Machine-learning estimates, not calculations

Crystal & Space group & Case & Functional & Result \\
\hline
C & Fd-3m & Be on C's site next to interstitial Ni & ML-predicted hybrid DFT (HSE06) & pairing energy (positive = bound) for p-type limit, E$_{F}$ = E$_{v}$ 3.51 eV \\
InGaZnO$_{4}$ & P2/m, #10 & complex formed by Be replacing Zn and antisite Zn on the O sublattice, ordered arrangement of the alloy atoms & ML-predicted hybrid DFT (HSE06) & pairing energy (positive = bound) for $\mathrm{Be_{Zn}}$ (q = 0) + $\mathrm{Zn_{O}}$ (q = -2) -> ($\mathrm{Be_{Zn}}$–$\mathrm{Zn_{O}}$) (q = -2) 0.57 eV \\
zinc-blende Si$_{0.5}$Ge$_{0.5}$ & F$\bar{4}$3m, #216 & complex formed by H at an interstitial site and Mn at an interstitial site, ordered arrangement of the alloy atoms & ML-estimated hybrid DFT (HSE06) & pairing energy (positive = bound) for n-type limit, E$_{F}$ = E$_{c}$ 0.95 eV \\
wurtzite GaN & P63mc & Si on Ga's site next to a vacancy of Ga & ML-predicted hybrid DFT (HSE06) & pairing energy (positive = bound) for $\mathrm{Si_{Ga}}$ (q = +1) + $\mathrm{v_{Ga}}$ (q = -1) -> ($\mathrm{Si_{Ga}}$–$\mathrm{v_{Ga}}$) (q = 0) 0.89 eV \\
rhombohedral LaAlO$_{3}$ & - & complex formed by Cl at an interstitial site and K at an interstitial site & surrogate hybrid DFT (HSE06) & pairing energy (positive = bound) for neutral pair from neutral constituents 2.58 eV \\
α-quartz SiO2 & P3221 & B on Si's site next to Sr on Si's site & estimated hybrid DFT (HSE06) & pairing energy (positive = bound) for $\mathrm{B_{Si}}$ (q = 0) + $\mathrm{Sr_{Si}}$ (q = +2) -> ($\mathrm{B_{Si}}$–$\mathrm{Sr_{Si}}$) (q = +2) 1.88 eV \\
2H-MoS$_{2}$ & P6$_{3}$/mmc, #194 & complex formed by Mg replacing Mo and Fe at an interstitial site & ML-hybrid DFT (HSE06) & pairing energy (positive = bound) for $\mathrm{Mg_{Mo}}$ (q = -1) + $\mathrm{Fe_{i}}$ (q = +2) -> ($\mathrm{Mg_{Mo}}$–$\mathrm{Fe_{i}}$) (q = +1) 1.73 eV \\
ordered Hf$_{0.5}$Zr$_{0.5}$O$_{2}$ & Pc, #7 & complex formed by Sc replacing Hf and Ti replacing Zr, ordered arrangement of the alloy atoms & ML-estimated hybrid DFT (HSE06) & pairing energy (positive = bound) for $\mathrm{Sc_{Hf}}$ (q = +1) + $\mathrm{Ti_{Zr}}$ (q = +1) -> ($\mathrm{Sc_{Hf}}$–$\mathrm{Ti_{Zr}}$) (q = +2) 0.07 eV \\
zinc-blende GaAs & F$\bar{4}$3m, #216 & complex formed by W replacing Ga and H at an interstitial site & ML-hybrid DFT (HSE06) & pairing energy (positive = bound) for $\mathrm{W_{Ga}}$ (q = +1) + $\mathrm{H_{i}}$ (q = +1) -> ($\mathrm{W_{Ga}}$–$\mathrm{H_{i}}$) (q = +2) 0.68 eV \\
α-Al$_{2}$O$_{3}$ & R$\bar{3}$c, #167 & complex formed by Ni replacing Al and a missing Al atom & estimated hybrid DFT (HSE06) & pairing energy (positive = bound) for $\mathrm{Ni_{Al}}$ (q = 0) + $\mathrm{v_{Al}}$ (q = +1) -> ($\mathrm{Ni_{Al}}$–$\mathrm{v_{Al}}$) (q = +1) 1.03 eV \\
monoclinic HfO2 & P21/c & Na on Hf's site next to Y on Hf's site & estimated hybrid DFT (HSE06) & pairing energy (positive = bound) for neutral pair from neutral constituents 0.89 eV \\
zinc-blende GaP & F$\bar{4}$3m, #216 & complex formed by Nb replacing Ga and a missing P atom & surrogate hybrid DFT (HSE06) & pairing energy (positive = bound) for $\mathrm{Nb_{Ga}}$ (q = +1) + $\mathrm{v_{P}}$ (q = +1) -> ($\mathrm{Nb_{Ga}}$–$\mathrm{v_{P}}$) (q = +2) 0.44 eV \\
β-Ga$_{2}$O$_{3}$ & C2/m, #12 & complex formed by C replacing O and N replacing O & ML-estimated hybrid DFT (HSE06) & pairing energy (positive = bound) for neutral pair from neutral constituents 1.56 eV \\
monoclinic ZrO$_{2}$ & - & complex formed by B replacing Zr and Ga replacing Zr & ML-estimated hybrid DFT (HSE06) & pairing energy (positive = bound) for $\mathrm{B_{Zr}}$ (q = +1) + $\mathrm{Ga_{Zr}}$ (q = 0) -> ($\mathrm{B_{Zr}}$–$\mathrm{Ga_{Zr}}$) (q = +1) 1.36 eV \\
tungstenite (WS$_{2}$) & P6$_{3}$/mmc, #194 & complex formed by Ge replacing W and O replacing S & ML-hybrid DFT (HSE06) & pairing energy (positive = bound) for $\mathrm{Ge_{W}}$ (q = 0) + $\mathrm{O_{S}}$ (q = 0) -> ($\mathrm{Ge_{W}}$–$\mathrm{O_{S}}$) (q = 0) 0.1 eV \\
bixbyite In$_{2}$O$_{3}$ & - & complex formed by I replacing O and Li replacing In & surrogate hybrid DFT (HSE06) & pairing energy (positive = bound) for $\mathrm{I_{O}}$ (q = +3) + $\mathrm{Li_{In}}$ (q = 0) -> ($\mathrm{I_{O}}$–$\mathrm{Li_{In}}$) (q = +3) 3.88 eV \\
beta-Si$_{3}$N$_{4}$ & P6$_{3}$/m, #176 & complex formed by C replacing N and S replacing N & ML-hybrid DFT (HSE06) & pairing energy (positive = bound) for $\mathrm{C_{N}}$ (q = -1) + $\mathrm{S_{N}}$ (q = -1) -> ($\mathrm{C_{N}}$–$\mathrm{S_{N}}$) (q = -2) -0.23 eV \\
wurtzite AlN & P6$_{3}$mc, #186 & complex formed by Fe replacing Al and Mn at an interstitial site & ML-predicted hybrid DFT (HSE06) & pairing energy (positive = bound) for E$_{F}$ = E$_{v}$ + E$_{g}$/2 1.01 eV \\
diamond cubic Si & Fd-3m & Ba on Si's site next to interstitial H & ML-estimated hybrid DFT (HSE06) & pairing energy (positive = bound) for $\mathrm{Ba_{Si}}$ (q = -1) + $\mathrm{H_{i}}$ (q = +1) -> ($\mathrm{Ba_{Si}}$–$\mathrm{H_{i}}$) (q = 0) 1.77 eV \\
3C-SiC & F$\bar{4}$3m, #216 & complex formed by N replacing C and Sn replacing C & ML-hybrid DFT (HSE06) & pairing energy (positive = bound) for $\mathrm{N_{C}}$ (q = +1) + $\mathrm{Sn_{C}}$ (q = +1) -> ($\mathrm{N_{C}}$–$\mathrm{Sn_{C}}$) (q = +2) -0.11 eV \\
CuAu-type In$_{0.5}$Ga$_{0.5}$As & - & complex formed by Cd replacing Ga and H at an interstitial site, ordered arrangement of the alloy atoms & surrogate hybrid DFT (HSE06) & pairing energy (positive = bound) for n-type limit, E$_{F}$ = E$_{c}$ 0.61 eV \\
rutile GeO2 & P42/mnm & S on O's site next to interstitial H & estimated hybrid DFT (HSE06) & pairing energy (positive = bound) for $\mathrm{S_{O}}$ (q = +2) + $\mathrm{H_{i}}$ (q = +1) -> ($\mathrm{S_{O}}$–$\mathrm{H_{i}}$) (q = +3) -0.42 eV \\
sinoite (Si$_{2}$N$_{2}$O) & - & complex formed by C replacing N and Fe replacing Si & ML-predicted hybrid DFT (HSE06) & pairing energy (positive = bound) for E$_{F}$ = E$_{v}$ + E$_{g}$/2 -0.4 eV \\
zinc-blende BAs & - & complex formed by Al replacing B and Mg replacing B & estimated hybrid DFT (HSE06) & pairing energy (positive = bound) for n-type limit, E$_{F}$ = E$_{c}$ -0.13 eV \\